Surrogate-model predictions

crystal; symmetry; system; theory; result
zinc monoxide; -; sulfur–tin complex (S_O–Sn_Zn); ML-HSE06; Eb (energy cost of separating the pair) for S_O[0] + Sn_Zn[+1] -> (S_O–Sn_Zn)[+1] -0.08 eV
monoclinic hafnium(IV) oxide; -; beryllium–nitrogen complex (Be_Hf–N_O); ML-estimated HSE06; Eb (energy cost of separating the pair) for Be_Hf[0] + N_O[+2] -> (Be_Hf–N_O)[+2] 4.38 eV
monoclinic ZrO2; P21/c; In on Zr's site next to Re on Zr's site; surrogate HSE06; Eb (energy cost of separating the pair) for neutral pair from neutral constituents 3.4 eV
β-trisilicon tetranitride; -; yttrium–yttrium complex (Y_Si–Y_Si); ML-estimated HSE06; Eb (energy cost of separating the pair) for Y_Si[-1] + Y_Si[0] -> (Y_Si–Y_Si)[-1] 0.31 eV